ML-DFT (r2SCAN) gives one calcium and one lanthanum atom with their lattice sites swapped in NiLaCa in No. 216 (charge: 0) an energy cost of swapping two nearby atoms of -0.19 eV.

ML-r2SCAN+rVV10 predicts that one mercury and one cesium atom with their lattice sites swapped in HgCsPo in No. 71 (charge: 0) has an energy cost of swapping two nearby atoms of 1.89 eV.

ML-DFT (r2SCAN) gives one holmium and one thallium atom with their lattice sites swapped in Tl$_{4}$Ho$_{5}$ in No. 193 (charge: 0) an energy cost of swapping two nearby atoms of 1.67 eV.

ML-DFT (r2SCAN) gives one tin and one rhodium atom with their lattice sites swapped in SnRh$_{2}$ZnO$_{6}$ in No. 13 (charge: 0) an energy cost of swapping two nearby atoms of 0.54 eV.

ML-r2SCAN+rVV10 gives one lanthanum and one calcium atom with their lattice sites swapped in La$_{2}$Ca$_{2}$O$_{2}$Te$_{3}$ in No. 12 (charge: 0) an energy cost of swapping two nearby atoms of 0.35 eV.

ML-DFT (r2SCAN) predicts that Mn and Ga on each other's sites in MnGa3H6W3 in P4/mmm (charge: 0) has an energy cost of swapping two nearby atoms of 0.55 eV.

ML-DFT (r2SCAN) predicts that Y and Co on each other's sites in Y3Co3Al in Cmcm (charge: 0) has an energy cost of swapping two nearby atoms of 2.35 eV.

ML-DFT (r2SCAN) predicts that one boron and one iron atom with their lattice sites swapped in FeB in No. 63 (charge: 0) has an energy cost of swapping two nearby atoms of 4.71 eV.